## Gd6Y9Ag5Pd12Au8 (space group P3, #143)
ML-r2SCAN meta-GGA results
unscreened plasma frequency: 2.7 eV

## Br dissolved in Ru at 650 K
ML-r2SCAN meta-GGA results
Gibbs energy of GB segregation: -1.6 eV

## Ga3AsTe3 (space group R3m)
ML-r2SCAN+rVV10 results
ΔH_f: -0.4 eV/atom

## LaGa3O6 (space group Cmc21, #36), neutral V_O defect, oxygen-rich environment
ML-r2SCAN meta-GGA results
energy of formation: 4.0 eV

## (1 1 0) K3La2NiAu10 surface (space group Cmmm, #65)
ML-DFT (PBEsol) results
γ_surf: 0.5 J m-2

## Ti (space group P63/mmc), dilute W solute
ML-r2SCAN meta-GGA results
impurity solution energy relative to its pure element: 0.8 eV

## CaP2O6 (space group P-31m), C on O's site
ML-r2SCAN with HSE06 band edges results
remark: further charges may be stable
E(0/1−) - E_VBM: 4.2 eV

## HfAlMnNi (space group F-43m, #216)
ML-r2SCAN meta-GGA results
ΔH_f: -0.3 eV/atom